- monoclinic C$_{6}$H$_{2}$N$_{3}$OAg in C2/c: ML-r2SCAN+rVV10 elastic stiffness C13 20 GPa
- LaTeMg in P3m1: ML-r2SCAN+rVV10 elastic stiffness C13 30 GPa
- tetragonal ordered LiInTe$_{0.5}$S$_{1.5}$ in I-42d: ML-r2SCAN+rVV10 and r2SCAN elastic stiffness C13 32 GPa
- ZrZnGe2 in P4/nmm: ML-DFT-r2SCAN elastic stiffness C13 73 GPa
- tetragonal Ir$_{2}$Co$_{3}$Fe$_{3}$Ga$_{2}$Sc$_{2}$ in P4/mmm: ML-DFT-r2SCAN elastic stiffness C13 136 GPa
- rhombohedral RhGdBa$_{3}$O$_{6}$ in R-3c: ML-DFT-r2SCAN elastic stiffness C13 63 GPa
- orthorhombic CoLa$_{3}$Si$_{2}$ in Pnma: ML-DFT-r2SCAN elastic stiffness C13 37 GPa
- hexagonal Fe$_{3}$Ba in P6$_{3}$/mmc: ML-DFT-r2SCAN elastic stiffness C13 13 GPa